Machine-learning estimates, not calculations

ML-estimated r2SCAN+rVV10 predicts that Pm(0001)/Os(10-11) has a work per unit area to separate the interface into two free surfaces of 4.15 J/m². ML-estimated r2SCAN+rVV10 gives NdMg2(111)/Ti3SiC2(0001) a work per unit area to separate the interface into two free surfaces of 3.36 J/m². ML-estimated r2SCAN+rVV10 predicts that TiNiSn(110)/MgF2(110) has a work per unit area to separate the interface into two free surfaces of 0.63 J/m². ML-estimated r2SCAN+rVV10 gives AuZn(110)/Tm(10-10) a work per unit area to separate the interface into two free surfaces of 3.14 J/m². ML-estimated r2SCAN+rVV10 predicts that TiO(201)/BaZnF4(010) (remark: this method failed a lab check: work of separation) has a work per unit area to separate the interface into two free surfaces of 1.09 J/m². ML-estimated r2SCAN+rVV10 predicts that WTe2(001)/KAuO2(001) (remark: this method failed a lab check: work of separation) has a work per unit area to separate the interface into two free surfaces of 0.24 J/m². ML-estimated r2SCAN+rVV10 gives CsF(100)/Mg3NF3(100) a work per unit area to separate the interface into two free surfaces of 1.43 J/m². ML-estimated r2SCAN+rVV10 gives HfSiS(001)/Sm(0001) a work per unit area to separate the interface into two free surfaces of 1.89 J/m².